Within ML-r²SCAN, Cs2AgF5 (P4/mmm) (at a temperature of 300 K) is found to have a κL along c of 1.25 W m-1 K-1. Within ML-r²SCAN, BaV2Pd2 (I4/mmm) is found to have a reflectance at 550 nm of 49.7 %. RbCs2Ag3P2 (R-3m) was studied in ML-r²SCAN, where its non-SOC r2SCAN band gap equals 1.58 eV. Within ML-r2SCAN+rVV10 and r2SCAN, Ba5CaTe6 (C2/m) is found to have a sum of IR intensities of 1898 km/mol. Ge/Si0.40625Ge0.59375 on Si0.25Ge0.75(110) was studied in ML-HSE06 + SOC, where its predicted energy gap of the first layer equals 0.66 eV. Within ML-r2SCAN+rVV10, Nb (100) on BeSe (110), lattice match 2 is found to have an interface dipole potential of -0.65 eV. Within ML-r²SCAN, La2NiPdY4 (P4/mmm) is found to have a best-axis ρλ of 14.4 ×10⁻¹⁶ Ω m². Within ML-r²SCAN, GeHf2O6 (C2/c) is found to have a phonon free energy at 200 K of 61.0 meV per atom. Within ML-r²SCAN, Sr(OH)F (P212121) (at a temperature of 300 K) is found to have a wavenumber below which vibrational modes carry 90% of the heat current of 126 1/cm. Within ML-r²SCAN, LaCaPt2Ir2 (P-3m1) is found to have an ε2 at 3 eV excluding the intraband (Drude) term of 14.6. Within ML-r²SCAN, MgNbTaO6 (P-31c) is found to have a mh* (ab plane) of 5.2 m_0. Within ML-r2SCAN with HSE06 band edges, a Sb substitutional on Ge in BeGeP2 (I-42d) (optimal growth conditions for forming the defect) (remark: further charges may be stable) is found to have an E_form at the VBM (q = 0) of 1.85 eV. Within ML-r²SCAN, ScRhZn (Cmcm) is found to have a SOC-corrected formation energy of -0.75 eV per atom. Sr3Pt8Sn (P6/mmm) was studied in ML-r²SCAN, where its C33 equals 225 GPa. Within ML-r²SCAN, La23PtAl72 (P-6m2) is found to have a visible light transmission (VLT) through a 10 nm film of 16.5 %. Fr2CaTa2O7 (I4/mmm) was studied in ML-HSE06, where its predicted SOC-corrected minimum direct gap equals 3.95 eV.